Provenance: each value below was estimated by a machine-learned model emulating the named method, and none was calculated or measured. Some random noise has been added.

Note on the B_i defect at the interface of SiGe(110) with an overlayer of Lu (remark: an idealized interface): segregation energy per dopant atom with ML-r2SCAN is -3.4 eV.
For one Sn atom in place of a host Ge atom at the amorphous HfO2/Ge(001) interface (remark: an idealized interface; a learned potential made the glass), we find the ML-r2SCAN segregation energy (best interface site versus semiconductor bulk, negative values favour pile-up) to be about -0.4 eV.
Density functional theory with ML-r2SCAN puts the bulk-to-interface transfer energy (dopant energy at the best interface site minus that in the semiconductor) for Ge on a host lattice site placed at the amorphous HfTiO4-on-Si(001) interface (remark: an idealized interface; a learned potential made the glass) at about -0.1 eV.
If ML-r2SCAN is used for the amorphous Y0.8Sr0.2O1.4/Si(001) interface with F at an interstitial site (remark: an idealized interface; a learned potential made the glass), the resulting solute segregation energy (energy with the dopant at its preferred interface site less that with it in the semiconductor) is -2.3 eV.
When one N atom in an interstitial position at the interface between Cd and Si(110) (remark: an idealized interface) is treated with ML-r2SCAN, the segregation energy (energy change on moving the dopant from inside the semiconductor to its most stable interface site) is -1.30 eV.
For reference, the ML-r2SCAN best-site segregation energy for the Co interstitial at the interface that Si(111) forms with Ta3Sn (remark: an idealized interface) is -2.6 eV.
Result for one Pt atom in an interstitial position at the PdGa/Si(110) interface (remark: an idealized interface), ML-r2SCAN level, segregation energy (minimum dopant energy over interface sites minus its energy within the semiconductor): -1.9 eV.
ML-r2SCAN | the Ga-on-Si substitution where HfSn meets SiGe(110) (remark: an idealized interface) | bulk-to-interface segregation energy | about -0.9 eV
For one Na atom in an interstitial position at the buried interface of CaSi-covered Si(110) (remark: an idealized interface), the interface segregation energy expected from ML-r2SCAN is 0.0 eV.
